Estimates, from a fitted model

Columns: ML-estimated a-axis length [Angstrom]; ML-estimated volume per atom V₀ [Å³]; ML-estimated formation enthalpy [eV per atom]; ML-estimated bulk modulus [GPa]
Na0.03AlAg0.97Te2 (space group I-42d) | 6.3 29.6 -0.45 43.6
Be2SnSiAs4 (space group I-4) | 5.48 20.2 -0.23 77
Ge0.4Si0.6Os (space group P213) | 5.77 13.83 -0.28 217
HfNb0.95Ti0.05Zr (space group Im-3m) | 3.58 21.3 -0.07 107
Pr2.55Nb0.45AlN0.985O0.06 (space group Pm-3m) | 5.45 22.4 -0.91 85
ScTaO4 (space group P42/mnm) | 4.83 11.70 -3.50 205
Fe4GeC4 (space group P63mc) | 4.78 9.69 0.12 192
Cr2Co3Si3O12 (space group Ia-3d) | 10.9 9.81 -2.41 187
Li7AgW4O16 (space group P63mc) | 8.4 11.65 -2.22 71
CaMn3H6S10 (space group R-3) | 9.8 17.36 -0.66 33.4
RbIn13 (space group Fm-3c) | 11.5 28.3 -0.08 34.3
Eu3Ga12Rh4 (space group P63/mmc) | 8.0 17.75 -0.69 97
Zn0.69Fe0.31Cu2GeSe4 (space group I-42m) | 5.65 21.8 -0.41 66
Mn6SmSi6 (space group P6/mmm) | 5.71 13.26 -0.43 154
Na0.99K0.01F (space group Fm-3m) | 4.81 12.58 -2.99 47.3
Ba3CoTaO7 (space group I4/mmm) | 5.41 15.05 -2.88 111
Ti3Al2AsC0.05N0.95 (space group Fd-3m) | 7.8 14.22 -1.01 153
Hf2CoNiAu2 (space group R3m) | 6.27 16.02 -0.50 181
YCu3(OH)6F3 (space group P-3m1) | 7.2 9.68 -1.68 66
CsNa3SnO4 (space group I41/a) | 10.3 17.39 -1.82 43.8
Zr4Co1.5Cu0.5O (space group Fd-3m) | 11.1 16.35 -1.04 145
YPSe4 (space group I41/acd) | 10.7 26.2 -0.99 38.5
BiCu5.39Mn1.61O12 (space group Im-3) | 8.0 10.50 -1.03 156
ScGe2Au2 (space group I4/mmm) | 4.08 18.15 -0.41 108